Provenance: each value below was estimated by a machine-learned model emulating the named method, and none was calculated or measured. Some random noise has been added.

If ML-HSE06 is used for F substituting for Si paired with a single W interstitial at nearest-neighbour distance in SiGe, ordered as zinc blende (the real alloy is random), the resulting binding energy (drop in energy from two distant neutral defects to one neutral pair) is about 2.43 eV.
[ML-HSE06] The overall cluster binding energy (all species neutral, positive when more stable than the fully separated parts) for a vacant site bordered by one Mg and one Se in substitutional positions in germanium is 4.1 eV.
Next is Si containing Cu at an interstitial site attached to a vacancy with three Zn on neighbouring lattice sites, where ML-HSE06 puts the interstitial binding energy (relative to the existing neutral cluster and a distant neutral interstitial, positive if bound) at 2.01 eV.
ML-HSE06 binding energy (drop in energy from two distant neutral defects to one neutral pair) for silicon with one Li atom in place of a host Si atom sitting right next to a substitutional Na atom: 2.8 eV.
The defect binding energy (pair and separate parts all uncharged, positive means bound) that ML-HSE06 assigns to the first-neighbour pair formed by Te on the Si sublattice and C at an interstitial site in Si (Fd-3m) is 1.04 eV.
Checked the ML-HSE06 pairing energy (isolated neutral defects minus neutral pair, positive if bound) for B at a site normally held by Si and a single Ta atom replacing Si side by side in Si and got 1.76 eV.
The entry for silicon with Zr at an interstitial site sitting right next to Sc at a site normally held by Si records the ML-HSE06 defect binding energy (pair and separate parts all uncharged, positive means bound) as 2.2 eV.
Note on Sc occupying one Ge site as a nearest neighbour of a single Al interstitial in SiGe (F-43m) (remark: all defects neutral): defect-pair binding energy with ML-HSE06 is about 3.69 eV.
The pair binding energy (neutral charge states, negative if unbound) obtained with ML-HSE06 for germanium with the Pd_i defect sitting right next to the Ru interstitial is 0.87 eV.
Checked the ML-HSE06 neutral complex binding energy for substitutional Al on the Ge site immediately neighbouring one W atom in place of a host Si atom in SiGe and got -0.16 eV.
The short answer is that the ML-HSE06 pair binding energy (energy of the isolated neutral defects minus that of the neutral pair) for a single Cd atom replacing Si with the O_i defect as its nearest neighbour in Si (Fd-3m) is 0.6 eV.
